Machine-learning estimates, not calculations

| Crystal | Theory | Remark | Work of separation [J m-2] |
|---|---|---|---|
| LaMg(110) covered by Ti$_3$Se$_4$(10$\bar{1}$0) | ML-r2SCAN+rVV10 | - | 1.62 |
| NaBr(100) covered by BaAg$_2$(011) | ML-r2SCAN+rVV10 | this method failed a lab check: work of separation | 0.4 |
| BaPdS$_2$(010) covered by PrH$_2$(111) | ML-r2SCAN+rVV10 | this method failed a lab check: work of separation | 0.97 |
| Fd-3m LaRu2(110) on Pm-3m HfRu(110) | ML-r2SCAN+rVV10 | - | 3.89 |
| LiF(100) covered by TiAl$_3$(001) | ML-r2SCAN+rVV10 | this method failed a lab check: work of separation | 0.69 |
| SrO(100) covered by YIr$_2$(100) | ML-r2SCAN+rVV10 | this method failed a lab check: work of separation | 1.81 |
| Cu3Au(111) on NbB(111) (CrB structure) | ML-r2SCAN+rVV10 | this method has passed no lab check, and failed one on pairs that react | 3.34 |
| YMg(100) covered by bcc W(111) | ML-r2SCAN+rVV10 | - | 3.54 |